At the ML-DFT-r2SCAN level, amorphous Co52Fe29Ga15Ta4 (remark: a learned potential made the glass; the modulus is about 15% above a fully relaxed glass's) shows a Young's modulus of elasticity of 148 GPa.
According to ML-r2SCAN+rVV10, B-H glass (17 at.% H, balance B, ρ = 1.885 g/cm³) (remark: a learned potential made the glass) has a Young's modulus of elasticity of 202 GPa.